According to ML-r2SCAN, the Cd2SeTe(110)/Nb interface has a specific interfacial energy of 0.44 J m⁻².
At the ML-HSE06 level, ReMg2Ge (P42/mnm) shows an estimated energy gap of 0.00 eV.
According to ML-HSE06, antisite Sr on the Ti sublattice in Sr2Bi4Ti5O18 (P1) (remark: further charges may be stable) has a transition level ε(+1/0) measured from the VBM of 0.56 eV.
According to ML-r²SCANh, Li9Al3CrN32 (P1) has an estimated energy gap of 1.64 eV.
According to ML-r2SCAN, a-SiO2/(Nb,Te)Ox/a-HfO2 (Nb:Te = 75:25 in the interlayer) (remark: a learned potential made the glass; this method failed a lab check; the HfO2 is largely crystalline) has a Vth shift of -0.476 V.
At the ML-r2SCAN level, PbC4O4 (I41/amd) shows a B0 of 46.5 GPa.
At the ML-r2SCAN level, Hf12Co11IrPd2 (P1) shows a Drude plasma energy ħΩ_p of 2.12 eV.
According to ML-r²SCAN+rVV10, monolayer MoSe2 on Pd(100) has an energy per unit area to separate the interface into unrelaxed slabs of 1.46 J m⁻².
At the ML-r2SCAN level, a-SiO2/(Zr,V)Ox/a-HfO2 (Zr:V = 75:25 in the interlayer) (remark: a learned potential made the glass; this method failed a lab check; the HfO2 is largely crystalline) shows a Vth shift of -0.144 V.
According to ML-r2SCAN, a Ti2Mn2Al3Mo3(110) slab (F-43m) has a vacuum work function of 4.42 eV.
According to ML-r2SCAN, a dilute Mo solute in Cu (Fm-3m) has a solution energy relative to the elemental solute of 2.04 eV.
At the ML-HSE06 level, FeAl2O4 (I41/amd) shows an electronic part of the relative permittivity (εel) of 3.36.
According to ML-HSE06 + spin-orbit coupling, Cd0.6875Mg0.3125S0.75Se0.25/AlSb on Ge(110) (remark: this method failed a lab check) has a barrier height for holes going from the first layer to the second layer of -2.18 eV.
At the ML-r2SCAN level, Sr2ZrSe4 (Cmmm) shows a high-frequency dielectric constant ε∞ (r2SCAN) of 5.90.
At the ML-HSE06 + spin-orbit coupling level, the InGaAs (In content 87.5%)–In0.3125Al0.6875As0.5Sb0.5 heterointerface, coherently strained to (001)-oriented GaAs (remark: this method failed a lab check) shows a barrier height for electrons going from the first layer to the second layer of 0.74 eV.
At the ML model of a dielectric-dependent hybrid + spin-orbit coupling level, LaAl0.75Lu0.25O3/Ba0.5Sr0.5Zr0.75Sn0.25O3 on SrTiO3(001) (remark: this method failed a lab check) shows a barrier height for electrons going from the first layer to the second layer of -0.69 eV.